Estimated by a model fitted to DFT

[surrogate r2SCAN+rVV10] monoclinic CuAl(11-2)/orthorhombic SrN6(011) junction (remark: this method failed a lab check: work of separation): work of separation (WoS) = 0.8 J m-2
[surrogate r2SCAN+rVV10] YF3(010)–Be(0001) interface (remark: this method failed a lab check: a work of adhesion's change between two substrates): interfacial cleavage energy = 0.3 J m-2
[surrogate r2SCAN+rVV10] monoclinic Ti8Se3(001)/cubic HfRu(110) junction: work of separation (WoS) = 3.3 J m-2
[surrogate r2SCAN+rVV10] hexagonal Ta2GaC(0001)/delafossite PtCoO2(01-12) junction: work of separation (WoS) = 4.3 J m-2
[surrogate r2SCAN+rVV10] cubic Nb3Sn(110)/cubic Ba3SnO(110) junction: work of separation (WoS) = 1.6 J m-2
[surrogate r2SCAN+rVV10] hexagonal Mg(0001)/cubic Cu3Au(111) junction: work of separation (WoS) = 2.3 J m-2
[surrogate r2SCAN+rVV10] orthorhombic Sr3P4(010)/tetragonal SnO2(101) junction: work of separation (WoS) = 1.5 J m-2
[surrogate r2SCAN+rVV10] hexagonal PtSb(10-10)/monoclinic TaSe3(001) junction: work of separation (WoS) = 0.5 J m-2
[surrogate r2SCAN+rVV10] P3121 IrGe4(0001) on F-43m GaN(111)A (remark: this method failed a lab check: work of separation): work of separation (WoS) = 2.9 J m-2
[surrogate r2SCAN+rVV10] Fm-3m HfC(100) on C2/c CaAl4O7(110) (remark: this method failed a lab check: work of separation): work of separation (WoS) = 1.3 J m-2
[surrogate r2SCAN+rVV10] cubic CoSi2(110)/cubic LuRh2(100) junction: work of separation (WoS) = 3.7 J m-2
[surrogate r2SCAN+rVV10] hexagonal Zr(10-10)/tetragonal TaP(101) junction: work of separation (WoS) = 4.3 J m-2
[surrogate r2SCAN+rVV10] tetragonal BiOBr(001)/cubic AlSb(100) junction: work of separation (WoS) = 0.5 J m-2
[surrogate r2SCAN+rVV10] Mo-terminated Mo2B(001)–Cr(110) interface (remark: this method has passed no lab check, and failed one on pairs that react): interfacial cleavage energy = 5 J m-2
[surrogate r2SCAN+rVV10] cubic KBr(110)/orthorhombic Sr2Ta2O7(010) junction: work of separation (WoS) = 0.5 J m-2
[surrogate r2SCAN+rVV10] rhombohedral Sr2NI(10-11)/tetragonal PtS(110) junction: work of separation (WoS) = 1.2 J m-2
[surrogate r2SCAN+rVV10] tetragonal TiGa3(112)/cubic TbHg(100) junction: work of separation (WoS) = 2.7 J m-2
[surrogate r2SCAN+rVV10] tetragonal FePd(001)/orthorhombic Nb3B4(001) junction: work of separation (WoS) = 5.1 J m-2
[surrogate r2SCAN+rVV10] cubic FeRh(100)/cubic NbN(100) junction: work of separation (WoS) = 3.7 J m-2
[surrogate r2SCAN+rVV10] monoclinic TaAs2(10-1)/α-Ti3AlC2(0001) junction: work of separation (WoS) = 3.4 J m-2
[surrogate r2SCAN+rVV10] tetragonal Bi2O2Te(101)/monoclinic ScTaO4(110) junction: work of separation (WoS) = 0.8 J m-2
[surrogate r2SCAN+rVV10] F-43m BN(110) on R-3 ZnTiO3(10-14): work of separation (WoS) = 2 J m-2
[surrogate r2SCAN+rVV10] orthorhombic Cr3C2(001)/cubic SrS(100) junction (remark: this method failed a lab check: work of separation): work of separation (WoS) = 1.3 J m-2
[surrogate r2SCAN+rVV10] BaO-terminated BaZrO3(001)–Pt(111) interface (remark: this method failed a lab check: a work of adhesion's change between two substrates): interfacial cleavage energy = 1 J m-2
[surrogate r2SCAN+rVV10] P63/mmc Re(10-11) on I-42d CuInS2(110) (remark: this method failed a lab check: work of separation): work of separation (WoS) = 3 J m-2
[surrogate r2SCAN+rVV10] orthorhombic BaCu2S2(101)/tetragonal BaS3(100) junction: work of separation (WoS) = 1.2 J m-2
[surrogate r2SCAN+rVV10] tetragonal Mo5Si3(100)/monoclinic ScNbO4(010) junction (remark: this method failed a lab check: work of separation): work of separation (WoS) = 1.3 J m-2
[surrogate r2SCAN+rVV10] tetragonal AcOBr(001)/trigonal PtS2(0001) junction: work of separation (WoS) = 0.3 J m-2
[surrogate r2SCAN+rVV10] tetragonal Mo3B2(100)/orthorhombic Ni2Si(001) junction: work of separation (WoS) = 4.8 J m-2
[surrogate r2SCAN+rVV10] I4/mmm WSi2(001) on R-3m Ti5Al2C3(0001): work of separation (WoS) = 4.7 J m-2
[surrogate r2SCAN+rVV10] R-3c RhF3(01-12) on R-3c LaAlO3(0001): work of separation (WoS) = 2.1 J m-2
[surrogate r2SCAN+rVV10] ZrSi(111)–Ru(0001) interface (remark: this method has passed no lab check, and failed one on pairs that react): interfacial cleavage energy = 4.1 J m-2